MnH14C13NO3 (C2) / ML-r²SCAN+rVV10 / crystal binding energy relative to isolated atoms 4.9 eV per atom
hexagonal CaRbN (P6₃mc, #186) / ML-r2SCAN / crystal binding energy relative to isolated atoms 3.0 eV per atom
Pd2GaAl3 (P-4m2) / ML-r2SCAN / crystal binding energy relative to isolated atoms 4.2 eV per atom
monoclinic Lu₆RuSe₅ (C2/m, #12) / ML-r2SCAN / crystal binding energy relative to isolated atoms 5.4 eV per atom
monoclinic Ge₂Zn₃Ga₈ (C2/m, #12) / ML-r2SCAN / crystal binding energy relative to isolated atoms 2.6 eV per atom
cubic Zn₂TiMoO₆ (Fm3̄m, #225) / ML-r2SCAN / crystal binding energy relative to isolated atoms 5.1 eV per atom
tetragonal SrLa₂MnO₅ (P4/mbm, #127) / ML-r2SCAN / crystal binding energy relative to isolated atoms 6.1 eV per atom
monoclinic Ba₂Cu (C2/m, #12) / ML-r²SCAN+rVV10 / crystal binding energy relative to isolated atoms 2.8 eV per atom
tetragonal Nd₁₅N₁₉ (P4/mnc, #128) / ML-r2SCAN / crystal binding energy relative to isolated atoms 5.9 eV per atom
PdTi4Te8 (C2/m) / ML-r2SCAN / crystal binding energy relative to isolated atoms 3.9 eV per atom
Cs4Sb2IBr2Cl9 (P-1) / ML-r2SCAN / crystal binding energy relative to isolated atoms 2.8 eV per atom
Y2ZrBaO (P4/mmm) / ML-r2SCAN / crystal binding energy relative to isolated atoms 4.8 eV per atom
tetragonal Ta₃Pd₂ (P4/nmm, #129) / ML-r2SCAN / crystal binding energy relative to isolated atoms 6.7 eV per atom
rhombohedral Np₄Pa₂Pb₃Br₆ (R3̄m, #166) / ML-r²SCAN+rVV10 / crystal binding energy relative to isolated atoms 4.5 eV per atom
rhombohedral LiBeP (R3m, #160) / ML-r²SCAN+rVV10 / crystal binding energy relative to isolated atoms 3.6 eV per atom
monoclinic Fe₂La₃Ir₅ (C2/m, #12) / ML-r2SCAN / crystal binding energy relative to isolated atoms 6.3 eV per atom
Mg8Ni2Ir (C2/m) / ML-r2SCAN / crystal binding energy relative to isolated atoms 2.9 eV per atom
tetragonal BaAu₄Ga₄ (P4₂/nmc, #137) / ML-r2SCAN / crystal binding energy relative to isolated atoms 3.4 eV per atom
trigonal Ca₁₀(PO₄)₆Se (P3̄, #147) / ML-r2SCAN / crystal binding energy relative to isolated atoms 5.8 eV per atom
monoclinic NaBH₄ (Cc, #9) / ML-r2SCAN / crystal binding energy relative to isolated atoms 3.1 eV per atom
monoclinic Pb₃SmO₅ (P2₁, #4) / ML-r²SCAN+rVV10 / crystal binding energy relative to isolated atoms 5.0 eV per atom
orthorhombic ZrRhSi₃ (Cmmm, #65) / ML-r2SCAN / crystal binding energy relative to isolated atoms 5.8 eV per atom
Rb2Ce2ScSe6 (C2/m) / ML-r²SCAN+rVV10 / crystal binding energy relative to isolated atoms 4.7 eV per atom
Y3Au4Si4 (Immm) / ML-r2SCAN / crystal binding energy relative to isolated atoms 4.9 eV per atom
orthorhombic InAg₄Pt₂Au₆ (Amm2, #38) / ML-r2SCAN / crystal binding energy relative to isolated atoms 3.6 eV per atom
trigonal Hf₅GaSnC₄ (P3̄m1, #164) / ML-r2SCAN / crystal binding energy relative to isolated atoms 7.2 eV per atom
rhombohedral Mn₃MoSb₄ (R3̄c, #167) / ML-r2SCAN / crystal binding energy relative to isolated atoms 3.3 eV per atom
monoclinic Hf₂BCu (P2₁/m, #11) / ML-r2SCAN / crystal binding energy relative to isolated atoms 6.2 eV per atom
K2LiBS3 (C2) / ML-r²SCAN+rVV10 / crystal binding energy relative to isolated atoms 3.9 eV per atom
monoclinic Y₆Ge₂O₂Sr (C2/m, #12) / ML-r2SCAN / crystal binding energy relative to isolated atoms 5.2 eV per atom
triclinic C₁₀H₁₃Cl₂IO₄ (P1̄, #2) / ML-r²SCAN+rVV10 / crystal binding energy relative to isolated atoms 4.4 eV per atom
Sr2Pd3AuSb4 (P-4m2) / ML-r²SCAN+rVV10 / crystal binding energy relative to isolated atoms 4.0 eV per atom